| Compound | Space group | Method | Result |
|---|---|---|---|
| CuCa2O3 (20-1) | C2/m, No. 12 | ML-r2SCAN | estimated gap at face 0.96 eV |
| TlCuS2 | I-42d, No. 122 | ML-r2SCAN | reflectance (dip in reflectance) 23.0 % |
| CrMo2Se2S4 | R3m, No. 160 | ML-r2SCAN+rVV10 shifted to the HSE06 gap | estimated onset above band gap 0.520 eV |
| Ca3YbGa6SiRu | P-3m1 | ML-r2SCAN | hydrostatic bulk modulus 60 GPa |